Calculated results with some random noise added

formula & space group & case & method & remark & result \\
\hline
Ga$_2$O$_3$ & C2/m & $\mathrm{Cu_{i}}$ migration, β-phase, doubly positive, unpaired electrons: 1 & approximate HSE06 & - & energy barrier for migration along [0 1 0] 0.17 eV \\
GaN & - & Sc incorporated on the Ga sublattice next to Mn incorporated on the Ga sublattice ($\mathrm{Sc_{Ga}}$–$\mathrm{Mn_{Ga}}$) & approximate HSE06 & - & pair binding energy (neutral pair from neutral constituents, > 0 is attractive) -0.07 eV \\
alpha-SnO & P4/nmm & Ga incorporated on the Sn sublattice ($\mathrm{Ga_{Sn}}$) & approximate HSE06 & - & (1+/0) thermodynamic transition level above the valence band edge 0.57 eV \\
2H-MoS$_2$ & - & H interstitial defect next to Nb incorporated on the Mo sublattice ($\mathrm{H_{i}}$–$\mathrm{Nb_{Mo}}$) & approximate HSE06 & at or just beyond a band edge in HSE06 & (0/1−) thermodynamic transition level above the valence band edge 0.93 eV \\
cubic BAs & F-43m & C on As's site next to C on As's site & approximate HSE06 & - & pair binding energy (($\mathrm{C_{As}}$–$\mathrm{C_{As}}$)[0] from $\mathrm{C_{As}}$[1−] + $\mathrm{C_{As}}$[1−] + 2 h⁺, > 0 is attractive) 0.34 eV \\
quartz (SiO$_2$) & P3$_2$21 & N incorporated on the O sublattice next to Hf incorporated on the Si sublattice ($\mathrm{N_{O}}$–$\mathrm{Hf_{Si}}$) & approximate HSE06 & Hf_Si–N_O(+3) may not be converged & pair binding energy (($\mathrm{Hf_{Si}}$–$\mathrm{N_{O}}$)[3+] from $\mathrm{Hf_{Si}}$[0] + $\mathrm{N_{O}}$[1+] + 2 h⁺, > 0 is attractive) 1.72 eV \\
β-Si$_3$N$_4$ & P6$_3$/m & P incorporated on the Si sublattice next to C incorporated on the N sublattice ($\mathrm{P_{Si}}$–$\mathrm{C_{N}}$) & approximate HSE06 & - & (2+/1+) thermodynamic transition level above the valence band edge 0.26 eV \\
HfZrO4 & Pc & C on O's site, an ordered alloy & approximate HSE06 & the host may rearrange around C_O(+4) & (4+/3+) thermodynamic transition level below the conduction band edge 2.98 eV \\
HfO$_2$ & Pca2$_1$ & missing Hf atom ($\mathrm{v_{Hf}}$) & approximate HSE06 & v_Hf(0) can rearrange into a lower defect; the host may rearrange around v_Hf(0); the host may rearrange around v_Hf(-1); v_Hf can rearrange into a lower defect & (0/1−) thermodynamic transition level above the valence band edge 1.28 eV \\
CaF$_2$ & Fm$\bar{3}$m & O incorporated on the F sublattice next to Na incorporated on the Ca sublattice ($\mathrm{O_{F}}$–$\mathrm{Na_{Ca}}$) & approximate HSE06 & the host may rearrange around O_F(+2) & pair binding energy (($\mathrm{Na_{Ca}}$–$\mathrm{O_{F}}$)[2+] from $\mathrm{Na_{Ca}}$[0] + $\mathrm{O_{F}}$[2+], > 0 is attractive) 1.35 eV \\
zircon-type HfSiO$_4$ & - & F incorporated on the O sublattice next to B incorporated on the Si sublattice ($\mathrm{F_{O}}$–$\mathrm{B_{Si}}$) & approximate HSE06 & - & (1+/0) thermodynamic transition level above the valence band edge 0.33 eV \\
sinoite (Si$_2$N$_2$O) & - & H interstitial defect next to O on the N site ($\mathrm{H_{i}}$–$\mathrm{O_{N}}$) & approximate HSE06 & O_N–H_i(+2) is lower with its parts further apart & pair binding energy (($\mathrm{O_{N}}$–$\mathrm{H_{i}}$)[2+] from $\mathrm{O_{N}}$[1+] + $\mathrm{H_{i}}$[1+], > 0 is attractive) -1 eV \\
zinc-blende GaP & F-43m & O on P's site next to O on P's site & approximate HSE06 & the host may rearrange around O_P–O_P(0) & (2+/0) thermodynamic transition level above the valence band edge 0.64 eV \\
GaAs & - & $\mathrm{Br_{i}}$ migration, singly positive & approximate r²SCAN & - & barrier to long-range migration in three dimensions 1.48 eV \\
monoclinic ZrO2 & P21/c & N on O's site next to interstitial H & approximate HSE06 & N_O–H_i(+6) may not be converged & pair binding energy (($\mathrm{N_{O}}$–$\mathrm{H_{i}}$)[6+] from $\mathrm{N_{O}}$[5+] + $\mathrm{H_{i}}$[1+], > 0 is attractive) -0.73 eV \\
Ge & Fd-3m & vanadium migration by the interstitial mechanism, diamond-cubic, charge +2, unpaired electrons: 3 & approximate r²SCAN & - & barrier to long-range migration in three dimensions 0.9 eV \\
InGaZnO4 & P2/m & Zn on Ga's site next to a vacancy of O, an ordered alloy & approximate HSE06 & - & pair binding energy (neutral pair from neutral constituents, > 0 is attractive) 2.28 eV \\
cuprite Cu$_2$O & - & N incorporated on the O sublattice next to N incorporated on the O sublattice ($\mathrm{N_{O}}$–$\mathrm{N_{O}}$) & approximate HSE06 & - & (0/1−) thermodynamic transition level below the conduction band edge 0.91 eV \\
tetragonal SrTiO$_3$ & I4/mcm & missing Sr atom next to La incorporated on the Sr sublattice ($\mathrm{v_{Sr}}$–$\mathrm{La_{Sr}}$) & approximate HSE06 & sensitive to the host's soft mode; the perfect host can distort, which the reference lacks; La_Sr–v_Sr(+1) has rearranged away from the named sites; the host may rearrange around La_Sr–v_Sr(+1); the host may rearrange around v_Sr(0) & pair binding energy (($\mathrm{La_{Sr}}$–$\mathrm{v_{Sr}}$)[1+] from $\mathrm{La_{Sr}}$[1+] + $\mathrm{v_{Sr}}$[0], > 0 is attractive) -0.18 eV \\
4H-SiC & P6$_3$mc & C self-interstitial next to Cl incorporated on the C sublattice ($\mathrm{C_{i}}$–$\mathrm{Cl_{C}}$) & approximate HSE06 & Cl_C–C_i(-1) has rearranged away from the named sites & pair binding energy (($\mathrm{Cl_{C}}$–$\mathrm{C_{i}}$)[1−] from $\mathrm{Cl_{C}}$[0] + $\mathrm{C_{i}}$[1−], > 0 is attractive) 3.33 eV \\
diamond (C) & - & C self-interstitial next to a substitutional Ge impurity ($\mathrm{C_{i}}$–$\mathrm{Ge_{C}}$) & approximate HSE06 & Ge_C–C_i(-2) may not be converged & (1−/2−) thermodynamic transition level above the valence band edge 4.69 eV \\
MgO & - & $\mathrm{Zn_{i}}$ migration, doubly positive & approximate r²SCAN & - & barrier to long-range migration in three dimensions 1.07 eV \\
Si & - & substitutional As impurity next to a substitutional Al impurity ($\mathrm{As_{Si}}$–$\mathrm{Al_{Si}}$) & approximate HSE06 & - & pair binding energy (neutral pair from neutral constituents, > 0 is attractive) 2.05 eV \\
Rh & - & $\mathrm{C_{i}}$ migration & approximate r²SCAN & - & barrier to long-range migration in three dimensions 1.31 eV \\